Neural-network predictions:

Sb2Te in Cmm2, no. 35; ML-r2SCAN+rVV10; reflectivity at the dip wavelength 74 %
Pd9TeZr2 in P4/mmm, no. 123; ML-r²SCAN; reflectivity at the dip wavelength 51 %
KMgSb2 in P4/nmm; ML-r2SCAN+rVV10; reflectivity at the dip wavelength 13 %
BaCSnY2 in P4/mmm, no. 123; ML-r²SCAN; reflectivity at the dip wavelength 39 %
Br18Eu5Sn4 in R-3m, no. 166; ML-r2SCAN+rVV10; reflectivity at the dip wavelength 14 %
As8B3In4Si in Pmmn, no. 59; ML-r²SCAN; reflectivity at the dip wavelength 38 %
CeO7Si2Yb in P63mc, no. 186; ML-r2SCAN+U; reflectivity at the dip wavelength 9 %
Mo6S8Si in R-3, no. 148; ML-r²SCAN; reflectivity at the dip wavelength 41 %
Y8CAs3S4 in R-3m; ML-r²SCAN; reflectivity at the dip wavelength 14 %
La2Rh4P3 in I-4m2; ML-r²SCAN; reflectivity at the dip wavelength 45 %
Ca2ZnAg3 in P321; ML-r²SCAN; reflectivity at the dip wavelength 70 %
Ti4Ni5Cu in P4/mmm; ML-r²SCAN; reflectivity at the dip wavelength 44 %